# ML estimates for real and hypothetical materials (not first-principles results)

Ge2Th in Cmcm, orthorhombic / ML-DFT-r2SCAN / unscreened plasma energy of free electrons 3.5 eV
CaLaSr4 in R32, rhombohedral / ML-DFT-r2SCAN / unscreened plasma energy of free electrons 1.5 eV
AlCa2Sb3 in Imm2, orthorhombic / ML-DFT-r2SCAN / unscreened plasma energy of free electrons 3.0 eV
FeMg2Zr3 in P4/mmm, tetragonal / ML-DFT-r2SCAN / unscreened plasma energy of free electrons 3.2 eV
Hf2Zr12Co2CuRh in P3m1 / ML-DFT-r2SCAN / unscreened plasma energy of free electrons 2.4 eV
Cu6S8SiTi in F-43m, cubic / ML-DFT-r2SCAN / unscreened plasma energy of free electrons 1.9 eV
Al3La4Os2 in C2/m, monoclinic / ML-DFT-r2SCAN / unscreened plasma energy of free electrons 2.6 eV
Ga10Ni2Sc6Sr3 in C2/m, monoclinic / ML-DFT-r2SCAN / unscreened plasma energy of free electrons 2.4 eV
AuNi2Zn in Pmmn, orthorhombic / ML-DFT-r2SCAN / unscreened plasma energy of free electrons 5.1 eV
Al2CaCu6 in P6/mmm, hexagonal / ML-DFT-r2SCAN / unscreened plasma energy of free electrons 6.1 eV
B7Fe2Mg3 in Cmmm, orthorhombic / ML-DFT-r2SCAN / unscreened plasma energy of free electrons 2.3 eV
AgBiOs in P-62m, hexagonal / ML-DFT-r2SCAN / unscreened plasma energy of free electrons 3.2 eV